Machine-learning estimates, not calculations

compound & symmetry & case & functional & result \\
\hline
C & Fd-3m & Mn on C's site next to interstitial Na & ML-HSE06 & binding energy in the neutral charge state 3.19 eV \\
cubic GaSb & - & Zr_Ga-H_i complex & ML-predicted HSE06 & binding energy of the complex formed via Zr_Ga(+1) + H_i(-1) → Zr_Ga–H_i(0) 0.71 eV \\
diamond cubic Si & - & first-neighbour pair formed by an interstitial N atom and the Pd_Si substitutional defect & ML-predicted HSE06 & charge-neutral pair binding energy 1.4 eV \\
wurtzite AlN & - & Li occupying one Al site directly beside Cl at a site normally held by N & estimated HSE06 & fixed-charge binding energy for Cl_N(+2) + Li_Al(-1) → Cl_N–Li_Al(+1) 2.26 eV \\
monoclinic ZrO2 & - & one I atom in place of a host O atom in the first coordination shell of one W atom in place of a host Zr atom & ML-estimated HSE06 & fixed-charge binding energy for I_O(-1) + W_Zr(0) → I_O–W_Zr(-1) 1.12 eV \\
cubic CeO2 & - & P occupying one O site as a nearest neighbour of a single Na atom replacing Ce & surrogate HSE06 & binding energy when E_F lies at mid-gap 3.8 eV \\
β-Ga2O3 & - & Mg_Ga-N_i complex & estimated HSE06 & fixed-charge binding energy for Mg_Ga(0) + N_i(+2) → Mg_Ga–N_i(+2) 0.92 eV \\
cubic In2O3 & - & N_i defect as a nearest neighbour of C occupying one O site & estimated HSE06 & pair binding energy at total charge +1 2.83 eV \\
rutile SnO2 & P42/mnm & Re at a Sn site beside Ga substituting for Sn & ML-predicted HSE06 & complex binding energy for total charge +2 1.44 eV \\
alpha-SnO & P4/nmm & interstitial H next to interstitial vanadium (V, which isn't a vacancy) & surrogate HSE & pairing energy for Fermi level at the conduction band minimum (positive = bound) 0.25 eV \\
cubic Y2O3 & Ia-3 & complex of a Cl atom occupying an O site and F on the O site & ML-HSE06 & binding energy (positive if they attract) (Fermi level at mid-gap) -0.11 eV \\
zinc-blende SiGe & - & Be_Ge-Y_Ge pair, an ordered alloy & surrogate HSE06 & binding energy, neutral complex from neutral partners 1.13 eV \\
baddeleyite-type HfO2 & - & W replacing a Hf atom beside substitutional Hf on the O sublattice & estimated HSE06 & binding energy with pair and constituents neutral 2.19 eV \\
corundum (Al2O3) & - & C_O-Li_Al complex & ML-estimated HSE06 & charge-conserving binding energy for C_O(+4) + Li_Al(-2) → C_O–Li_Al(+2) 4.55 eV \\
tetragonal SrTiO3 & - & C in place of one O atom beside a Be_Ti substitution & surrogate HSE06 & binding energy (positive if they attract) (between neutral defects) 4.63 eV \\
3C-SiC & - & As_Si substitutional defect in the first coordination shell of the P_C substitutional defect & surrogate HSE06 & Fermi-level-dependent binding energy at the valence band's top -0.56 eV \\
wurtzite ZnO & P63mc & antimony at a zinc site beside gallium in place of one oxygen atom & estimated HSE06 & binding energy when E_F lies at mid-gap 1.31 eV \\
hexagonal La2O3 & - & Hf at a La site next to a Fe atom at an interstitial site & ML-predicted HSE06 & stabilization energy of the pair in Hf_La(-1) + Fe_i(0) → Hf_La–Fe_i(-1) 0.71 eV \\
ZrSiO4 & I41/amd & substitutional F on the O site immediately neighbouring Na at an interstitial site & surrogate HSE06 & energy lowering upon pairing, F_O(+1) + Na_i(+1) → F_O–Na_i(+2) -0.28 eV \\
MgO & Fm-3m & interstitial N as a nearest neighbour of S on the O sublattice & ML-predicted HSE06 & fixed-charge binding energy (q = 0) 0.03 eV \\
bulk 2H-MoS2 & - & nearest-neighbor pair of interstitial Cu and an extra, interstitial C atom & ML-estimated HSE06 & energy lowering upon pairing, C_i(0) + Cu_i(+1) → C_i–Cu_i(+1) 0.79 eV \\
rutile TiO2 & - & C interstitial paired with an extra, interstitial C atom & surrogate HSE06 & binding energy evaluated at mid-gap -0.52 eV \\
cuprite Cu2O & - & K_i interstitial paired with an oxygen interstitial & estimated HSE06 & binding energy for all-neutral constituents 1.55 eV \\
fluorite CaF2 & - & Zn_Ca-V_F complex & ML-estimated HSE06 & binding energy of the pair in charge state 0 0.9 eV \\